In place of calculations or measurements, all entries below give a machine-learned model's estimate of what the named method would yield. Some random noise has been added.

For YSi(111) (CrB structure) coated with Cr(110), with B at an areal density of 12.8 nm^-2 at the boundary (remark: this method has passed no lab check, and failed one on pairs that react), we find the ML-estimated r2SCAN+rVV10 interfacial work of separation (both surfaces relaxed, impurity retained by the one that binds it more strongly) to be 2.73 J/m2.
Based on ML-estimated r2SCAN+rVV10, the relaxed work of adhesion for Ag(111) on Ti-ended Mn5Si3-type Ti5Si3(0001) with 1.0e15 atoms/cm² of O trapped beneath the film (remark: this method has passed no lab check, and failed one on pairs that react) is estimated at 1.0 J/m².
If ML-estimated r2SCAN is used for the interface between Pt(001) and BiOCl(001) (matlockite structure) containing F impurities at 2.6e14 cm⁻² (remark: not checked against measurements), the resulting relaxed separation work is 0.11 J/m².
With exchange and correlation described by ML-estimated r2SCAN+rVV10, the relaxed film-substrate work of separation for a film of Tl(0001) on MgF2(101) (rutile structure) with Cr at 0.70 monolayer coverage at the interface (remark: this method failed a lab check: a work of adhesion's change between two substrates) is about 0.6 J/m².
We consider Cd(0001) deposited over 6.0 Cl atoms per square nanometre on B-ended aluminium diboride-type ScB2(11-21) (remark: this method has passed no lab check, and failed one on pairs that react), for which the ML-estimated r2SCAN+rVV10 relaxed separation work is 0.6 J/m2.
In the ML-estimated r2SCAN+rVV10 description of NiAl(110) on Li2O(110) (antifluorite structure) with 13.6 atoms of S per square nanometre where the two meet (remark: this method failed a lab check: a work of adhesion's change between two substrates), the work of separation is 0.9 J/m2.
According to ML-estimated r2SCAN+rVV10, the interfacial work of separation (both surfaces relaxed, impurity retained by the one that binds it more strongly) for the V(110)/V-ended 211 MAX-type V2AlC(0001) boundary decorated with an amount of P equivalent to 0.72 ML (remark: this method has passed no lab check, and failed one on pairs that react) equals 4.89 J/m².
The value we adopt for the ML-estimated r2SCAN work of separation after relaxation of Ir(001) in contact with IrO2(101) (rutile structure) across an interface containing a sheet density of 1.1e15 N atoms per cm² (remark: not checked against measurements) is 0.7 J/m².
Going by ML-estimated r2SCAN+rVV10, the relaxed separation work for the interface between Al(111) and B-ended ZrB2(0001) (aluminium diboride structure) containing O at 0.78 monolayer coverage (remark: this method has passed no lab check, and failed one on pairs that react) should be 2.28 J/m².
What does ML-estimated r2SCAN+rVV10 give for the relaxed work of separation (cost per unit area of detaching the film, with the impurity on the more favourable face) of the Rh(111)-on-BeAl2O4(100) (olivine structure) interface carrying H at 4.1 atoms per nm² (remark: this method failed a lab check: a work of adhesion's change between two substrates)? about 1.4 J/m².
Using ML-estimated r2SCAN+rVV10, we find that the impurity-modified work of separation for the Pt(111)-on-Li2O(111) (antifluorite structure) interface carrying 4.8e14 atoms/cm² of F (remark: this method failed a lab check: a work of adhesion's change between two substrates) is about 1.0 J/m².
Using ML-estimated r2SCAN+rVV10, we find that the work of adhesion (energy per area to part the interface into relaxed surfaces, leaving the impurity where the energy is lower) for a film of Mo(110) on TaN-ended ε-Fe2N-type Ta2N(10-11) with B at a dose of 9.2e14 cm^-2 at the interface (remark: this method has passed no lab check, and failed one on pairs that react) is about 4.09 J/m2.
Method: ML-estimated r2SCAN+rVV10; property: relaxed work of adhesion; structure: Pt(001) bonded to RuO2(101) (rutile structure) with Zr at an areal density of 7.5 nm^-2 in between (remark: this method has passed no lab check, and failed one on pairs that react); value: about 2.9 J/m².
